Estimates for ideal, clean interfaces

surrogate r²SCAN+rVV10 predicts that an Au(110) [Fm-3m]/ZrAl3(001) [I4/mmm] stack has an interface separation energy of 3.1 J m⁻².
surrogate r²SCAN+rVV10 gives a MgCu2(100) [Fd-3m]/PbBrF(001) [P4/nmm] stack (remark: this method failed a lab check: work of separation) an interface separation energy of 0.5 J m⁻².
surrogate r²SCAN+rVV10 gives a HgF2(111) [Fm-3m]/Na2S(111) [Fm-3m] stack an interface separation energy of 0.8 J m⁻².
surrogate r²SCAN+rVV10 predicts that Al(111) on RuB2(110) (ruthenium diboride structure) (remark: this method has passed no lab check, and failed one on pairs that react) has a work of interfacial separation per unit area of 2.8 J m⁻².
surrogate r²SCAN+rVV10 gives a Co2MnGa(110) [Fm-3m]/Pd(110) [Fm-3m] stack an interface separation energy of 4.5 J m⁻².
surrogate r²SCAN+rVV10 gives P6/mmm ThNi2(0001) on Fm-3m Fe3Al(111) an interface separation energy of 5 J m⁻².
surrogate r²SCAN+rVV10 predicts that a ScBO3(10-14) [R-3c]/Al2TiO5(010) [Cmcm] stack has an interface separation energy of 1.1 J m⁻².
surrogate r²SCAN+rVV10 predicts that a Cu(110) [Fm-3m]/AlNbO4(001) [C2/m] stack (remark: this method failed a lab check: work of separation) has an interface separation energy of 0.9 J m⁻².
surrogate r²SCAN+rVV10 predicts that the Ce(111)/BN(110) (zinc blende type) interface (remark: this method failed its lab check) has a work of interfacial separation per unit area of 2 J m⁻².
surrogate r²SCAN+rVV10 predicts that an YbIn(110) [Pm-3m]/Ga2AsP(001) [P-4m2] [zincblende (100)] stack (remark: this method failed a lab check: work of separation) has an interface separation energy of 1.8 J m⁻².
surrogate r²SCAN+rVV10 predicts that a TiCoSb(110) [F-43m]/Sr3GeO(100) [Pnma] stack has an interface separation energy of 1.3 J m⁻².
surrogate r²SCAN+rVV10 gives a TiSi(001) [Pnma]/NdCd(110) [Pm-3m] stack an interface separation energy of 2.2 J m⁻².
surrogate r²SCAN+rVV10 gives a TiH2(112) [I4/mmm]/In2Ge2O7(110) [C2/m] stack (remark: this method failed a lab check: work of separation) an interface separation energy of 2 J m⁻².
surrogate r²SCAN+rVV10 predicts that a ZrH2(101) [I4/mmm]/TaN(10-11) [P-62m] stack has an interface separation energy of 3 J m⁻².
surrogate r²SCAN+rVV10 predicts that Cmc21 Bi2SiO5(110) on Pnma LaFeO3(100) has an interface separation energy of 1.6 J m⁻².
surrogate r²SCAN+rVV10 predicts that Fm-3m SrO(100) on F-43m ZnS(100) has an interface separation energy of 1.2 J m⁻².
surrogate r²SCAN+rVV10 gives the Re(0001)/matlockite-type LaOCl(001) interface (remark: this method failed a lab check: a work of adhesion's change between two substrates) a work of interfacial separation per unit area of 0.6 J m⁻².
surrogate r²SCAN+rVV10 predicts that a MnSb(10-10) [P63/mmc]/Ga2O3(100) [C2/m] stack (remark: this method failed a lab check: work of separation) has an interface separation energy of 0.3 J m⁻².
surrogate r²SCAN+rVV10 gives a CoPt(101) [P4/mmm]/YSi2(10-11) [P6/mmm] stack an interface separation energy of 3.1 J m⁻².
surrogate r²SCAN+rVV10 gives Pm-3m MgPd(111) on F-43m GaN(110) (remark: this method failed a lab check: work of separation) an interface separation energy of 1.9 J m⁻².
surrogate r²SCAN+rVV10 gives a Ga2O3(01-12) [R-3c]/Cr2O3(01-12) [R-3c] stack an interface separation energy of 3.6 J m⁻².
surrogate r²SCAN+rVV10 predicts that a TlAgTe(100) [Pnma]/SrCaGe(001) [Pnma] stack has an interface separation energy of 1.3 J m⁻².
surrogate r²SCAN+rVV10 predicts that P21/c MoO2(10-1) on P6/mmm LaZn5(0001) has an interface separation energy of 2 J m⁻².
surrogate r²SCAN+rVV10 gives a HoHg(100) [Pm-3m]/Na3OCl(100) [Pm-3m] stack (remark: this method failed a lab check: work of separation) an interface separation energy of 2 J m⁻².